Estimated by a model fitted to DFT

monoclinic Nb2Se(001)/1T-PtTe2(0001); ML-r2SCAN+rVV10; work per unit area to separate the interface into two free surfaces: 0.64 J/m²
hexagonal Hf(10-10)/hexagonal Ba4Ta2O9(0001); ML-r2SCAN+rVV10 (remark: this method failed a lab check: work of separation); work per unit area to separate the interface into two free surfaces: 1.16 J/m²
orthorhombic Nb3B4(001)/orthorhombic BaPdS2(010); ML-r2SCAN+rVV10 (remark: this method failed a lab check: work of separation); work per unit area to separate the interface into two free surfaces: 2.15 J/m²
monoclinic SrGa4O7(100)/orthorhombic BaSiO3(001); ML-r2SCAN+rVV10; work per unit area to separate the interface into two free surfaces: 1.58 J/m²
C15 MgCu2(110)/hexagonal SrAg5(0001); ML-r2SCAN+rVV10; work per unit area to separate the interface into two free surfaces: 2.16 J/m²
tetragonal Hf2Ge(112)/cementite-type Cr3C(010); ML-r2SCAN+rVV10; work per unit area to separate the interface into two free surfaces: 5.17 J/m²
cubic ScAl3(110)/orthorhombic Sc2S3(001); ML-r2SCAN+rVV10 (remark: this method failed a lab check: work of separation); work per unit area to separate the interface into two free surfaces: 1.21 J/m²
TiSi2(001) (Fddd)/fcc Pd(110); ML-r2SCAN+rVV10; work per unit area to separate the interface into two free surfaces: 4.25 J/m²
cubic ScS(100)/trigonal Li2CeP2(0001); ML-r2SCAN+rVV10 (remark: this method failed a lab check: work of separation); work per unit area to separate the interface into two free surfaces: 0.8 J/m²
tetragonal Hf2Ge(101)/cubic Si(100); ML-r2SCAN+rVV10 (remark: this method failed a lab check: work of separation); work per unit area to separate the interface into two free surfaces: 3.12 J/m²
fcc Al(100)/β-K2SO4(001); ML-r2SCAN+rVV10 (remark: this method failed a lab check: work of separation); work per unit area to separate the interface into two free surfaces: 0.24 J/m²
tetragonal Ba2PbO4(001)/cubic CdTe(100); ML-r2SCAN+rVV10; work per unit area to separate the interface into two free surfaces: 0.53 J/m²